Machine-learning estimates for materials that may not exist (not simulated directly)

* trigonal Hf₂Au₃Cu [P-3m1, No. 164], (0001) face: ML-RPBE *CO adsorption energy ΔE from RPBE -0.77 eV